Surrogate-model predictions

Formula; Theory; Remark; Interfacial work of separation [J m⁻²]
orthorhombic KNbO3(100)/cubic CoO(100) stack; ML-predicted r²SCAN+rVV10; -; 0.64
P21/c BaO2H2(001) on P63/m PrBr3(10-10); ML-predicted r²SCAN+rVV10; -; 0.41
cubic Cu(110)/cubic Rb2S(110) stack; ML-predicted r²SCAN+rVV10; this method failed a lab check: work of separation; 0.87
tetragonal BaCu2O2(001)/cubic InP(110) stack; ML-predicted r²SCAN+rVV10; -; 1.12